Machine-learning estimates, not calculations

estimated r2SCAN+rVV10 run on hexagonal AuSn(101̄0) grown on hexagonal WC(101̄0) finished: interfacial work of separation = 1.67 J m⁻²